Neural-network predictions for possibly hypothetical materials.

Within ML-DFT-r2SCAN, Ca3B2N4 (space group Immm) is found to have a predicted band-gap energy of 1.99 eV. Within ML-r2SCAN with HSE06's shift, non-crystalline (HfO2)0.649(Al2O3)0.189(La2O3)0.162 (remark: a learned potential made the glass; this method failed a lab check) is found to have a predicted Eg (Tauc) of 5.67 eV. Within ML-r2SCAN+rVV10, Sr4Ca2La3Lu3Se15 (space group P-1) is found to have a bulk modulus B of 50.8 GPa. Within ML-r2SCAN+rVV10 with HSE06 band edges, a CsCl-type PrCd(110) contact on chalcopyrite MgGeAs2(100) (remark: this method failed a lab check; 4f levels left out) is found to have an electron Schottky barrier of 0.59 eV. Within ML-DFT-r2SCAN, the (11-20) surface of Ba3Na2In5Pd5 (space group P3m1) is found to have a surface energy of 0.63 J m-2. a 1T-PdTe2(0001) contact on tetragonal TeO2(101) was studied in ML-r2SCAN+rVV10 with HSE06 band edges (remark: this method failed a lab check), where its electron Schottky barrier equals 1.85 eV. The (110) surface of Ba3Al2Ge3O12 (space group Ia-3d) was studied in ML-DFT-r2SCAN, where its surface energy equals 1.02 J m-2. CaCu2In (space group P6_3/mmc) was studied in ML-DFT-r2SCAN, where its shear modulus G equals 29.3 GPa. Mn3Zn9Au2 (space group Fm-3m) was studied in ML-DFT-r2SCAN, where its predicted band-gap energy equals 0.00 eV. Rb2KAuO2 (space group Pnnm) was studied in ML-DFT-r2SCAN, where its direction-averaged coefficient of linear thermal expansion (CLTE) at 300 K equals 24.0 ppm/°C. A native F interstitial (F_i) in BaNiF4 (space group I4_1/a) (in the growth that favours it most) was studied in ML-r2SCAN with HSE06 band edges (remark: further charges may be stable), where its ΔHf (EF = E_VBM + Eg/2) equals -0.49 eV. Mn5Ga3Ru (space group P4/nmm) was studied in ML-DFT-r2SCAN, where its plasma frequency equals 2.85 eV. Interstitial O in (H3O)KSO4 (space group Pna21) was studied in ML-DFT-HSE06 (remark: further charges may be stable), where its E(+1/0) - E_VBM equals 1.94 eV. the interface between CoTa and Al2O3, interfacial oxygen 4.5 nm⁻² was studied in ML-DFT-r2SCAN (remark: a learned potential made the glass), where its unrelaxed W_sep equals 2.48 J m-2. Pu3Sb2H3SBr10 (space group Pmm2) was studied in ML-r2SCAN+rVV10, where its effective mass of holes equals 27.7 m₀. the tetragonal Sr2TiO4(001)/cubic ZnGa2O4(100) interface was studied in ML-r2SCAN+rVV10 (remark: this method failed a lab check), where its work of separation (WoS) equals 1.74 J m-2. Within ML-DFT-r2SCAN, the (10-14) surface of HfTi4N5 (space group R-3m) is found to have a workfunction of 2.62 eV. Within ML-r2SCAN+rVV10 with HSE06 band edges, a L12 NbRh3(100) contact on tetragonal ZnCN2(110) (remark: this method failed a lab check) is found to have an electron Schottky barrier of 2.39 eV. Cmcm Ta3N5(110) on F-43m CdSe(110) was studied in ML-r2SCAN+rVV10 (remark: this method failed a lab check), where its work of separation (WoS) equals 0.67 J m-2. a B0.7Hf0.3N1.1 gate dielectric on 4H-SiC was studied in ML-r2SCAN with hybrid band edges (remark: a learned potential made the glass; this method failed a lab check), where its conduction-band offset (B0.7Hf0.3N1.1 minus 4H-SiC) equals 0.79 eV. Within ML-r2SCAN+rVV10, Ba2HfS4 (space group Pbam) (remark: without LO-TO splitting) is found to have a highest-frequency Γ mode without LO–TO splitting of 332 1/cm. Within ML-r2SCAN with HSE06 band edges, W substituting for Sb (W_Sb) in half-Heusler DyPtSb (remark: further charges may be stable; 4f levels left out) is found to have an E(+1/0) - E_VBM of 0.15 eV. Sb in dilute solid solution in Nb was studied in ML-DFT-r2SCAN, where its heat of solution ΔH_sol from the pure element equals -1.06 eV. Within ML-DFT-r2SCAN, Zn6CuAgSnPt (space group P4/mmm) is found to have a bulk modulus B of 100 GPa. Within ML-DFT-r2SCAN, a-Zr35Ni34P31 (remark: a learned potential made the glass) is found to have a density of 6.64 g/cm3. Cs3KMg3InHg6 (space group P3_221) was studied in ML-DFT-HSE06, where its predicted band-gap energy equals 0.00 eV. non-crystalline (PbO)0.718(Nb2O5)0.282 was studied in ML-r2SCAN with HSE06's shift (remark: a learned potential made the glass; this method failed a lab check), where its predicted Eg (Tauc) equals 3.66 eV. an InAsP (P content 37.5%)/In0.5Al0.25Ga0.25As heterostructure, coherently strained to (110)-oriented InP was studied in ML-HSE06 + spin-orbit coupling (remark: this method failed a lab check), where its conduction-band offset (In0.5Al0.25Ga0.25As minus InAs0.625P0.375) equals 0.17 eV. ScCuZn11 (space group C2/m) was studied in ML-DFT-r2SCAN, where its predicted band-gap energy equals 0.00 eV. Ge in dilute solid solution in fcc Sc was studied in ML-DFT-r2SCAN, where its heat of solution ΔH_sol from the pure element equals -1.65 eV. Within ML-r2SCAN+D3, non-crystalline Si3As38Se59 (remark: a learned potential made the glass) is found to have a predicted electronic gap not counting tail states of 1.74 eV. Within ML-DFT-r2SCAN, PrZr2F11 (space group Ibam) is found to have a shear modulus G of 43.1 GPa.